Machine-learning estimates, not calculations

At the ML-predicted r2SCAN level, P migration by the interstitial mechanism in GaN in P63mc (wurtzite, charge +5) shows an energy barrier for diffusion (excluding formation) of 2.6 eV. At the ML-predicted HSE06 level, interstitial Nb atoms in charge state +2 in Al2O3 (θ-phase) shows a kinetic barrier to long-range diffusion of 1.13 eV. According to estimated r2SCAN, Be_int^+2 in litharge-type SnO has a kinetic barrier to long-range diffusion of 0.78 eV. According to ML-estimated r2SCAN, migration of interstitial Pt in ZnTe in F-43m (zinc-blende, charge 0) has a long-range migration barrier of 0.52 eV. According to surrogate r2SCAN, Bi_i in the +1 charge state in rhombohedral YOF has a hopping barrier for long-range diffusion of 1.45 eV. According to ML-predicted r2SCAN, interstitial S atoms carrying total charge +1 in 4H-SiC has a diffusion barrier of 1.85 eV. According to ML-r2SCAN, C(i)(-2) in CdTe in F-43m (zinc-blende) has a migration barrier of 0.86 eV. According to ML-estimated r2SCAN, F migration by the interstitial mechanism in Pt in Fm-3m (fcc) has a migration barrier of 1 eV. At the surrogate HSE06 level, mobile interstitial Ag [0] in wurtzite AlN shows a migration barrier of 0.57 eV. At the surrogate r2SCAN level, Sr migration by the vacancy mechanism in GaSb in F-43m (zinc-blende, on Ga's site, paired with a vacancy of Ga, charge +2) shows a migration enthalpy of 1.98 eV. At the ML-predicted HSE06 level, W_int(+1) in BeO (wurtzite) shows a migration barrier of 2.22 eV. According to surrogate HSE06, Mn_int with charge 0 in Ge (diamond-cubic) has a hopping barrier for long-range diffusion of 0.31 eV. According to surrogate r2SCAN, Ga_Ni + V_Ni complex in NiSi in Pnma (orthorhombic) has a kinetic barrier to long-range diffusion of 2.48 eV. According to estimated HSE06, Hf on interstitial sites, q = +1 in BAs in F-43m (zinc-blende) has an activation energy for migration of 2.75 eV. According to surrogate r2SCAN, interstitial In atoms in the +1 charge state in GeO2 in P42/mnm (rutile) has a long-range migration barrier of 0.6 eV. According to estimated HSE06, diffusing Cu interstitials [-1] in BN (hexagonal) has a migration energy of 0.13 eV. At the surrogate r2SCAN level, mobile interstitial Hf with charge 0 in CaF2 (fluorite-type) shows a migration barrier of 1.44 eV. At the ML-r2SCAN level, interstitial Mo diffusion in GaP in F-43m (zinc-blende, charge +2) shows a hopping barrier for long-range diffusion of 1.23 eV. At the ML-predicted HSE06 level, Ga-site La with an adjacent Ga vacancy in the -3 charge state in Ga2O3 (β-phase) shows a migration energy of 2.37 eV. According to ML-r2SCAN, mobile interstitial Fe in charge state 0 in HfO2 (monoclinic) has a migration barrier of 2.34 eV. According to estimated r2SCAN, S(i) [-2] in bixbyite Y2O3 has a diffusion barrier of 1.66 eV. At the ML-estimated r2SCAN level, interstitial Sb in the +1 charge state in Sc2O3 in Ia-3 (bixbyite) shows a diffusion barrier of 1.17 eV. At the ML-predicted r2SCAN level, migration of interstitial germanium in AlAs in F-43m (zinc-blende, charge +2) shows a long-range migration barrier of 1.23 eV. At the surrogate r2SCAN level, the -2 state of Ni_La–V_La pair in La2O3 (hexagonal) shows a migration barrier of 2.1 eV. According to surrogate HSE06, Cl(i) [+3] in ZrSiO4 (zircon-type) has a diffusion barrier of 0.8 eV. According to estimated HSE06, interstitial Y, q = +3 in Si3N4 in P63/m (β-phase) has a long-range migration barrier of 0.32 eV. At the ML-estimated r2SCAN level, Sb_int [+3] in LaAlO3 in R-3c (rhombohedral) shows a hopping barrier for long-range diffusion of 1.84 eV. At the surrogate r2SCAN level, manganese migration by the interstitial mechanism in ZnO in P63mc (wurtzite, charge 0) shows an activation energy for migration of 0.55 eV. At the ML-r2SCAN level, interstitial F atoms with charge +1 in ZnSe in F-43m (zinc-blende) shows a migration barrier of 1.09 eV. At the ML-estimated r2SCAN level, the interstitial Cd atom, q = +2 in WSe2 (bulk 2H) shows a migration barrier of 0.86 eV. According to ML-r2SCAN, Ta(i) in the +1 charge state in GaAs in F-43m (zinc-blende) has a diffusion barrier of 1.58 eV. At the ML-estimated r2SCAN level, He atom at an interstitial site carrying total charge +2 in In2O3 (bixbyite) shows a migration energy of 1.1 eV.